Estimates, from a fitted model

For each compound: ML-estimated linear thermal expansion coefficient [10⁻⁶/K]; ML-estimated total thermal conductivity [W/(m K)]
Pt0.6Rh0.4 is 9 85
Sm8Sb2S15 is 14 0.81
EuI3 is 25 0.95
NaLaP2O6 is 14 2.09
Na2Ge2O5 is 12 3.76
Na3Li2Ga2Br11 is 34 0.58
AgMn2GaSe4 is 5.4 1.17
Co3O is 12 13.6
Cu3La3P4 is 13 2.54
Ni2C is 12 26.5
In6GeTe10 is 13 0.71
ErSc6Sb8 is 13 14.7
Na2Cu2SO6 is 15 2.38
Mg3N8 is 24 5.7
CaCu3Ti3.62Fe0.38O12 is 9 3.09
Ba3NaIn7Si3S20 is 11 0.73